This document contains no calculations or measurements, only machine-learned estimates of what each named method would give. Some random noise has been added.

The short answer is that the ML-r2SCAN meta-GGA dopant segregation energy (best interface site relative to the semiconductor interior, negative if the interface is preferred) for interstitial Mn at the buried interface of NiSi (MnP type)-covered Ge(110) (remark: an idealized interface) is -2.6 eV.
Checked the ML-r2SCAN meta-GGA bulk-to-interface segregation energy for an extra Fe atom between lattice sites at the junction of VNi2Ga and SiGe(110) (remark: an idealized interface) and got -1.51 eV.
Within the ML-r2SCAN meta-GGA approximation, the segregation energy (negative when the best interface site is more stable than a site inside the semiconductor) for the Ti_i defect at the plane of contact between a-Sn0.6Zn0.4O1.6 and Si(100) (remark: an idealized interface; a learned potential made the glass) takes the value -2.4 eV.
Our ML-r2SCAN meta-GGA estimate of the segregation energy (negative when the best interface site is more stable than a site inside the semiconductor) for an interstitial Cu atom at the plane of contact between Ta3Sn and Si(110) (remark: an idealized interface) is about -2.45 eV.
